These calculated values have been blurred a little, so none is exact

Compound & Case & Theory & Remark & E$_{bind}$ (F$_\text{C}^{•}$ + V$_\text{Si}$′ ⇌ (F$_\text{C}$-V$_\text{Si}$)$^{×}$, positive means attraction) [eV] \\
\hline
4H-silicon carbide & complex of a fluorine-on-carbon substitution and a vacancy on the silicon sublattice & approximate HSE06 & v_Si can rearrange into a lower defect & 4.05 \\